Estimates, from a fitted model

# ML-estimated band gap [electronvolts]; ML-estimated room-temperature thermal conductivity [W/(m K)]; ML-estimated high-frequency dielectric constant
Ag0.94Na0.06F: 3.05, 0.87, 3.2
Co(BrO3)3: 2.96, 2.09, 3.8
In2GeAs6Se13: 1.39, 0.71, 13
GaPrRb2Si2S8: 3.45, 0.78, 4.4
Sr0.96La0.04TiO3: 3.22, 7.4, 5.3
monoclinic Nb2Rb3AsS11 [#9]: 2.04, 0.87, 4.9
Ca2.55Mg0.45Ga2N4: 2.97, 3.40, 5.2
MnSbBrO2: 2.77, 1.54, 4.9
K6Ta0.5Nb3.5S25: 1.95, 1.11, 5.0
BiO0.8Se0.2I: 1.42, 0.78, 8
K0.2Li0.8GaS2: 3.80, 3.66, 4.4
In2Ba3K2Si2S11: 3.39, 0.86, 4.5
ZnCr2S0.06Se3.94: 1.30, 2.93, 8
MoYb3O7: 2.81, 2.08, 4.5
K0.29Zn0.8Ga0.71Sn1.2N3: 1.83, 10.5, 5.4
LaKGeO4: 5.46, 2.05, 3.3
Hf0.4V0.6S3: 1.17, 2.24, 8.0
orthorhombic SnZnEuS4 [#40]: 2.25, 1.32, 5.4
Cs2ZnGe2.85Sn0.15Se8: 2.22, 0.61, 5.1
V2SiTe4: 0.26, 1.71, 13
Ag3Al3GeSe8: 2.17, 0.501, 6.3
Cs2SnBr4.73Cl1.27: 3.31, 0.53, 3.1
ZrMnN2: 1.49, 10.0, 9
Ag9Al4La3Te9S6: 1.45, 0.376, 7.9